formula & space group & system & theory & remark & result \\
\hline
Bi1 Sc1 Te3 & R3m & point defect N$_{\mathrm{Te}}$, defect formation energy minimized over growth conditions & ML-r2SCAN+rVV10 with HSE06 band edges & further charges may be stable & defect formation enthalpy with the Fermi energy at midgap 1.31 eV \\
As1 Rb1 Se2 & C2/c & point defect P$_{\mathrm{Se}}$, defect formation energy minimized over growth conditions & ML-r2SCAN+rVV10 with HSE06 band edges & further charges may be stable & defect formation enthalpy with the Fermi energy at midgap 1.47 eV \\
ordered In$_{1.5}$Al$_{0.5}$O$_{3}$ & R$\bar{3}$ & point defect Be$_{\mathrm{i}}$ & an ML model of the study of a defect (r2SCAN, against HSE06's band edges) & further charges may be stable & defect formation energy at mid-gap under the most favorable growth conditions -0.04 eV \\
CaFe2Se4 & C2/c & interstitial H, in the growth that favours it most & ML-r2SCAN+rVV10 with HSE06 band edges & further charges may be stable & defect formation enthalpy with the Fermi energy at midgap 1.39 eV \\
SrSn3S4 & Pm & Ge on S's site, in the growth that favours it most & ML-r2SCAN+rVV10 with HSE06 band edges & further charges may be stable & defect formation enthalpy with the Fermi energy at midgap 1.67 eV \\
Er1 Rb1 S2 & R$\bar{3}$m & point defect Rb$_{\mathrm{Er}}$, defect formation energy minimized over growth conditions & ML-r2SCAN+rVV10 with HSE06 band edges & further charges may be stable & defect formation enthalpy with the Fermi energy at midgap 1.33 eV \\
NiSi64 & R-3m & Al on Si's site & an ML model of the study of a defect (r2SCAN, against HSE06's band edges) & further charges may be stable & defect formation energy at mid-gap under the most favorable growth conditions 0.57 eV \\
Cu6 Nb1 Te8 V1 & P$\bar{4}$2m & point defect H$_{\mathrm{i}}$, defect formation energy minimized over growth conditions & ML-r2SCAN+rVV10 with HSE06 band edges & further charges may be stable & defect formation enthalpy with the Fermi energy at midgap 1.80 eV \\
As2 S1 Se2 & C2/m & point defect Ag$_{\mathrm{As}}$, defect formation energy minimized over growth conditions & ML-r2SCAN+rVV10 with HSE06 band edges & further charges may be stable & defect formation enthalpy with the Fermi energy at midgap 0.20 eV \\
hexagonal Al$_{4}$SiC$_{4}$ & - & point defect H$_{\mathrm{i}}$, defect formation energy minimized over growth conditions & ML-r2SCAN with HSE06 band edges & further charges may be stable & defect formation enthalpy with the Fermi energy at midgap 1.19 eV \\
Ca1 In2 Se4 & Fddd & point defect In$_{\mathrm{Se}}$, defect formation energy minimized over growth conditions & ML-r2SCAN+rVV10 with HSE06 band edges & further charges may be stable & defect formation enthalpy with the Fermi energy at midgap 1.85 eV \\
In1 Se1 & P6$_{3}$/mmc & point defect Mg$_{\mathrm{In}}$ & an ML model of the study of a defect (r2SCAN+rVV10, against HSE06's band edges) & further charges may be stable & defect formation energy at mid-gap under the most favorable growth conditions 1.01 eV \\
Bi2 Te3 & P6$_{3}$mc & point defect V$_{\mathrm{Bi}}$, defect formation energy minimized over growth conditions & ML-r2SCAN+rVV10 with HSE06 band edges & further charges may be stable & defect formation enthalpy with the Fermi energy at midgap 0.89 eV \\
zincblende MgTe & - & point defect V$_{\mathrm{Mg}}$ & an ML model of the study of a defect (r2SCAN+rVV10, against HSE06's band edges, with one trapped carrier's self-interaction removed) & further charges may be stable & defect formation energy at mid-gap under the most favorable growth conditions 1.36 eV \\
Al1 Nb1 O4 & C2/m & point defect H$_{\mathrm{i}}$, defect formation energy minimized over growth conditions & ML-r2SCAN with HSE06 band edges & further charges may be stable & defect formation enthalpy with the Fermi energy at midgap 0.07 eV \\
Hf1 O3 Tl2 & P2$_{1}$/m & point defect O$_{\mathrm{i}}$, defect formation energy minimized over growth conditions & ML-r2SCAN+rVV10 with HSE06 band edges & further charges may be stable & defect formation enthalpy with the Fermi energy at midgap 1.04 eV \\
Ba3(BO3)P & P63/mmc & P on B's site, in the growth that favours it most & ML-r2SCAN with HSE06 band edges & further charges may be stable & defect formation enthalpy with the Fermi energy at midgap 0.91 eV \\
SiC & R3m & Ni on Si's site, in the growth that favours it most & ML-r2SCAN with HSE06 band edges & further charges may be stable & defect formation enthalpy with the Fermi energy at midgap 4.24 eV \\
Se2 Te1 Zn3 & Cc & point defect Ge$_{\mathrm{Te}}$, defect formation energy minimized over growth conditions & ML-r2SCAN+rVV10 with HSE06 band edges & further charges may be stable & defect formation enthalpy with the Fermi energy at midgap 1.91 eV \\
O4 Sc2 Zn1 & Fd$\bar{3}$m & point defect Sc$_{\mathrm{Zn}}$, defect formation energy minimized over growth conditions & ML-r2SCAN with HSE06 band edges & further charges may be stable & defect formation enthalpy with the Fermi energy at midgap -0.48 eV \\
MnP4 & Cc & interstitial H, in the growth that favours it most & ML-r2SCAN with HSE06 band edges & further charges may be stable & defect formation enthalpy with the Fermi energy at midgap 1.49 eV \\
O4 Sc1 V1 & I4$_{1}$/amd & point defect Ru$_{\mathrm{V}}$ & an ML model of the study of a defect (r2SCAN, against HSE06's band edges) & further charges may be stable & defect formation energy at mid-gap under the most favorable growth conditions 1.60 eV \\
Sc2Si2O7 & Fd-3m & interstitial Ba & an ML model of the study of a defect (r2SCAN, against HSE06's band edges) & further charges may be stable & defect formation energy at mid-gap under the most favorable growth conditions 8.43 eV \\
Ba2 H6 Pt1 & Cmce & point defect V$_{\mathrm{Pt}}$, defect formation energy minimized over growth conditions & ML-r2SCAN with HSE06 band edges & further charges may be stable & defect formation enthalpy with the Fermi energy at midgap 1.51 eV \\